A fitted model's guesses for materials that may not exist.

We ran ML-r²SCAN+rVV10 on Na3Al2GaI12 (P2) and found that its hole eff. mass is 3.6 m_e. We ran ML-r²SCAN on amorphous Y74Zr13La7Hf6 oxide (remark: a learned potential made the glass) and found that its ε_s is 19.9. We ran ML-r²SCAN on amorphous As65Ti35 oxynitride with 22% N (remark: a learned potential made the glass) and found that its estimated E_g (with band tails) is 2.09 eV. When MgZn3Ga8O16 (No. 29) is calculated with ML-r²SCAN+rVV10, the effective mass of electrons is 0.273 m_e. When Mg_i in ZnMg3Te4 (No. 115) is calculated with ML-HSE06 (remark: further charges may be stable), the transition level ε(+/0) measured from the VBM is 2.47 eV. When amorphous Y46Si40Al14 oxynitride with 31% N is calculated with ML-r²SCAN (remark: a learned potential made the glass), the formation energy E_f is -2.74 eV per atom. When Pm-3m HoRh(110) on R-3c Cr2O3(01-12) is calculated with ML-r²SCAN+rVV10 (remark: this method failed a lab check), the work of separation is 2.30 J/m^2. When MnBe2Sb2 (No. 164) is calculated with ML-r²SCAN, the rigidity modulus is 30.2 GPa. When a dilute Ge impurity in Hf (No. 141) is calculated with ML-r²SCAN, the solution energy relative to the elemental solute is -0.76 eV. When Na3Nb6Cu3Ge2S16 (No. 2) is calculated with ML-r²SCAN, the directionally averaged lattice thermal conductivity κ_l at room temperature for a monoisotopic composition (Peierls–Boltzmann equation, r2SCAN) is 1.82 W/m·K. When As_Sn in SnGeO4 (No. 109) is calculated with ML-r²SCAN with HSE06 band edges (remark: further charges may be stable), the transition level ε(+/0) measured from the VBM is 3.00 eV. When Si4P3IrPt (No. 1) is calculated with ML-r²SCAN, the static dielectric constant is 19.2. We ran ML-HSE06 on NaGa3Se5 (P21/c) and found that its electronic contribution to the dielectric constant is 5.55. When amorphous Zn39Sn34Si27 oxide is calculated with ML-r²SCAN+rVV10 (remark: a learned potential made the glass), the ΔE_f is -2.05 eV per atom. We ran ML-r²SCAN+rVV10 on amorphous Ge35As27Te30Sb8 (remark: a learned potential made the glass) and found that its density ρ is 5.39 g/cc. When the InGaAs (In fraction 0.125)/Al0.3125Ga0.6875As0.6875P0.3125 heterojunction, (001) orientation, at the in-plane lattice constant of GaAs is calculated with ML-HSE06 + SOC (remark: this method failed a lab check), the band offset CBM(second layer) − CBM(first layer) is 0.46 eV. When Rb6ReP4 (211) (No. 123) is calculated with ML-r²SCAN+rVV10, the vacuum work function is 1.88 eV. When La3Zn8Ga3 (No. 71) is calculated with ML-r²SCAN, the estimated electronic band gap is 0.00 eV. We ran ML-r²SCAN and r²SCAN+rVV10 on ZnCd2Te3 (No. 63) and found that its electronic contribution to the dielectric constant is 7.62. We ran ML-r²SCAN+rVV10 on a-Hf0.46Zr0.27W0.27O0.8N0.98 (remark: a learned potential made the glass) and found that its ΔE_f is -2.24 eV per atom. When Nb5La4Bi4 (121) (No. 87) is calculated with ML-r²SCAN, the vacuum work function is 3.39 eV. When La4Bi3O10 (100) (No. 139) is calculated with ML-PBEsol, the vacuum work function is 3.09 eV. We ran ML-r²SCAN on La2Pr3Fe5Co20 (No. 187) and found that its bulk modulus B is 126 GPa. We ran ML-r²SCAN+rVV10 on the PdTe2/single-layer BiOBr contact and found that its unrelaxed work of adhesion is 0.22 J/m^2. When the (110) surface of Y2Zn3 (Immm) is calculated with ML-r²SCAN, the vacuum work function is 3.59 eV. When V_S (q = 0) in Sr2InCoTeS4 (No. 5) (sulfur chemical potential at its upper limit) is calculated with ML-r²SCAN, the formation enthalpy is 1.64 eV. When the OsAl2(101) [I4/mmm]/RuSb2(010) [Pnnm] heterojunction is calculated with ML-r²SCAN+rVV10 with HSE06 band edges, the band offset VBM(film) − VBM(substrate) is 0.41 eV. When CuReF6 (-112) (No. 2) (from the bulk band edges) is calculated with ML-HSE06, the E_vac − E_VBM is 8.09 eV. When Hf2Cu2Sn (No. 127) is calculated with ML-HSE06, the estimated electronic band gap is 0.00 eV. When the Sr0.5Pb0.5Hf0.75Ge0.25O3/NaSbO3 heterojunction, (001) orientation, at the in-plane lattice constant of BaTiO3 is calculated with an ML model of a dielectric-dependent hybrid + SOC (remark: this method failed a lab check), the band offset CBM(second layer) − CBM(first layer) is -2.71 eV. When the LiRhO2(0001) [R-3m]/Y6WO12(11-20) [R-3] heterojunction is calculated with ML-r²SCAN+rVV10 with HSE06 band edges, the band offset VBM(film) − VBM(substrate) is 0.89 eV. When InAg4GeBi2Se8 (No. 9) is calculated with ML-r²SCAN+rVV10, the bulk modulus B is 45.3 GPa.